Q: What does ML-r²SCAN give for orthorhombic Ni₂Zn₄PaZr₃ (Fmmm, orthorhombic)?
A: The energy of the lowest-lying plasmon is 15.0 eV.

Task: estimate the ML-r²SCAN+rVV10 result for tetragonal Zn₄InCu₃Ba₂ (P4̄m2, tetragonal).
Answer: energy of the lowest-lying plasmon 10.3 eV